| crystal | symmetry | system | method | remark | result |
|---|---|---|---|---|---|
| Sr2BN2F | Pnma | Be_B defect | ML-hybrid DFT (HSE06) | further charges may be stable | transition level above valence band (0/-1) 0.92 eV |
| BaZrO3(110) [Pm-3m]/CuGaTe2(110) [I-42d] | - | - | ML-r²SCAN+rVV10 with HSE06 band edges | - | valence offset (film less substrate) -3.29 eV |
| Na(110) bonded to Ti-terminated Ti2GaC(0001) | - | - | ML-r²SCAN+rVV10 | this method failed a lab check | work of separation 1.42 J/m² |
| a-SiO2/a-HfO2 interface with Ce–Ge oxide interlayer (cation ratio 75:25) | - | - | ML-DFT (r2SCAN) | a learned potential made the glass; this method failed a lab check; the HfO2 is largely crystalline | threshold shift -0.467 V |
| Fddd TiGe2(010) on Cc Cu2SnS3(010) | - | - | ML-r²SCAN+rVV10 | this method failed a lab check | work of separation 1.43 J/m² |
| InxGa1−xAs (x = 0.125)/AlAs1−xPx (x = 0.625) heterojunction, pseudomorphic on GaAs0.5P0.5(110) | - | - | ML-HSE06 + spin-orbit coupling | this method failed a lab check | electron barrier from the first layer into the second -0.17 eV |
| ZnSnP2(110) [I-42d] covered by TaRu(101) [P4/mmm] | - | - | ML-r²SCAN+rVV10 with HSE06 band edges | this method failed a lab check | electron barrier 0.70 eV |
| Sb2Se3(100) [Pnma] covered by As(0001) [R-3m] | - | - | ML-r²SCAN+rVV10 with HSE06 band edges | this method failed a lab check | electron barrier 0.23 eV |
| Bi2Te3(0001) [R-3m]/CuGaS2(101) [I-42d] | - | - | ML-r²SCAN+rVV10 with HSE06 band edges | - | valence offset (film less substrate) -0.01 eV |
| melt-quenched amorphous Al-Ta-O (cation ratio Al:Ta = 96:4) | - | - | ML-r²SCAN+rVV10 | a learned potential made the glass | density 3.50 g/cm³ |
| Mn4AlSnGe | P3m1 | - | ML-DFT (r2SCAN) | - | predicted band gap 0.00 eV |
| hafnium oxide (HfO2) | Pca21 | W_Hf defect | ML-DFT (r2SCAN) | further charges may be stable | transition level above valence band (+1/0) 3.50 eV |
| BiOCl monolayer contacted by CuZn(110) | - | - | ML-r²SCAN+rVV10 | - | unrelaxed work of separation 0.29 J/m² |
| Fm-3m LiF(100) on Pnma SnSe(100) | - | - | ML-r²SCAN+rVV10 with HSE06 band edges | - | valence offset (film less substrate) -4.98 eV |
| SiAgSb3S7 | P21/m | - | ML-r²SCAN+rVV10 | - | formation energy -0.38 eV/atom |
| Al2SrCl8 | P2/c | - | ML-r²SCAN+rVV10 | - | formation energy -2.14 eV/atom |
| a-Ni-Ti-Ta-P (16 at.% Ti, 12 at.% Ta and 7 at.% P, balance Ni) | - | - | ML-DFT (r2SCAN) | a learned potential made the glass | formation energy -0.34 eV/atom |
| Pr3CuH6 | P2/m | temperature: 300 K | ML-DFT (r2SCAN) | - | isotopically pure lattice thermal conductivity 5.1 W/(m K) |
| In3Te8Pd3Pt3 | Cmc21 | - | ML-DFT (r2SCAN) | - | bulk modulus 81 GPa |
| ZnTe(110) [F-43m]/AlAs(110) [F-43m] | - | - | ML-r²SCAN+rVV10 with HSE06 band edges | - | valence offset (film less substrate) 0.24 eV |
| La12Ga9SnSb2 | Pmmm | - | ML-r²SCAN, quasi-harmonic to first order | - | mean linear thermal expansion at 300 K by r2SCAN 13.2 10⁻⁶/K |
| Sr3V2H2O5(100) | Immm | from the bulk band edges | ML-hybrid DFT (HSE06) | - | ionization energy 3.75 eV |
| melt-quenched amorphous Se-As-Te-Sb (23 at.% As, 20 at.% Te and 16 at.% Sb, balance Se) | - | - | an ML model of a learned potential | - | density 4.96 g/cm³ |
| KPO3 | P21/c | interstitial H | ML-DD-RSH-CAM | further charges may be stable | transition level above valence band (+1/0) 6.91 eV |
| SrCdO2 | Pnma | F_O defect | ML-r²SCAN with HSE06 band edges | further charges may be stable | transition level above valence band (+1/0) 2.48 eV |
| BaTiCO5 | C2/c | - | ML-r²SCAN+rVV10 | - | formation energy -2.75 eV/atom |
| ScAu on 4H-SiC(000-1) | - | - | ML-r²SCAN with HSE06 band edges | this method failed a lab check | electron barrier 1.46 eV |
| WSSe monolayer (S side down) contacted by TaN(110) | - | - | ML-r²SCAN+rVV10 with HSE06 band edges | this method failed a lab check | electron barrier 0.46 eV |
| InGaN2(100) [Pmc21] [wurtzite (11-20)]/SnS2(0001) [P-3m1] | - | - | ML-r²SCAN+rVV10 with HSE06 band edges | - | valence offset (film less substrate) 1.44 eV |
| Al0.125Ga0.875As0.5625Sb0.4375/InP heterojunction, pseudomorphic on GaP0.25Sb0.75(110) | - | - | ML-HSE06 + spin-orbit coupling | this method failed a lab check | hole barrier from the first layer into the second 0.74 eV |
| Ca3Cu2Bi4 | C2/m | - | ML-r²SCAN+rVV10 | - | plasma frequency 2.71 eV |
| TaMo | Imma | - | ML-PBEsol + spin-orbit coupling | - | phonon-limited resistivity at 300 K 7.3 μΩ cm |